Estimates, from a fitted model

Columns: ML-estimated highest phonon frequency [THz]; ML-estimated volume modulus [GPa]; ML-estimated thermal conductivity [W m⁻¹ K⁻¹]
Ca2CuTe2Cl2: 8.5, 38.2, 1.20
Cu0.7Zn0.3SO3: 34, 42.4, 1.63
Hf3PbO7: 24, 153, 2.10
orthorhombic VH6CN3F4 (P212121): 98, 22.8, 1.74
V4InSe8: 9.5, 79, 1.86
Ti2Al0.92V0.08C: 19, 144, 34.6
Cs2IrN2: 32, 27.1, 2.05
Os0.95Ru0.05O2: 22, 291, 35.8
cubic TaC12 (Fm-3m): 46, 195, 64
Cs2NaScF6: 15, 36.1, 1.37
Al5PC3: 24, 151, 11.0
NiTa2N3: 20, 265, 12.8
RuI2O (C2): 19, 34.3, 2.55
CrFe2O6: 29, 81, 5.4
FeO2Se4: 17, 24.5, 2.07
Eu9ErTlGa3Te20: 5.7, 35.0, 0.62
Cs2Tb4Mg3Se4S6: 10, 40.5, 1.23
trigonal Ba2PtC2 (P-3m1): 43, 55, 1.97
monoclinic Na2La2Tm2WO10 (P21/c): 23, 117, 1.53
BaPd2Se3: 7.0, 43.5, 1.15
monoclinic Sm2TiZnO6 (P21/c): 21, 161, 2.35
NiO2: 20, 75, 61
CeTiSi: 9.7, 66, 4.63
Sr3Ru4: 8.9, 72, 12.4
Ba2NbSbO6: 24, 92, 1.17
Cr4Bi2O9: 23, 130, 3.21
V2Zn2S7 (C2/m): 14, 42.0, 1.72
CoC: 25, 267, 14.6
BaH1.98F0.02: 30, 30.2, 3.04
Rb8Cr4PdBr24: 7.9, 14.8, 0.54
Rb2CuAs: 8.3, 19.8, 1.12
GdSnY: 5.3, 58, 4.85